ML estimates for real and hypothetical materials

Ga2AsSb(001)/Y2In interface
functional: ML-r²SCAN with HSE06 band edges
remark: this method failed a lab check
n-SBH: -0.19 eV

Rh5As4Br (space group I4/m), (001) surface
functional: ML-r²SCAN+rVV10
work function Φ: 5.21 eV

cubic Ni2MgTe4 (space group Fd-3m)
functional: ML-HSE06
predicted band gap: 0.00 eV

monoclinic Sn2Ru4TaY (space group C2/m)
functional: ML-r²SCAN
incompressibility: 198 GPa

(010) orthorhombic Th2CuN3 surface (space group Immm)
functional: ML-r²SCAN
surface energy: 1.21 J/m^2

Pd3Sn(100)/AlN(10-10) interface
functional: ML-r²SCAN+rVV10 with HSE06 band edges
remark: this method failed a lab check
n-SBH: 3.43 eV

amorphous B17Co78Si5 alloy
functional: ML-r²SCAN
remark: a learned potential made the glass
energy of formation ΔEf: 0.01 eV per atom

triclinic PbMoTa2O8 (space group P-1)
functional: ML-r²SCAN+U
predicted band gap: 1.34 eV